ML-DFT (r2SCAN) predicts that Cu2CoGeTe2S2 (space group C2) (at 300 K) has a lattice heat conductivity of 6.6 W/m-K. ML-DFT (r2SCAN) predicts that BaScC (space group R3m) has a DOS at E_F of 0.477 per eV per atom. ML-DFT (r2SCAN) gives Fe-Zr-Mg glass (27 at.% Zr and 16 at.% Mg, balance Fe) (remark: a learned potential made the glass) a mean coordination number of 12.3. ML-r2SCAN+rVV10 predicts that fcc Au(111) with a bcc Li(100) overlayer has a Φ(Li) − Φ(Au) of -2.23 eV.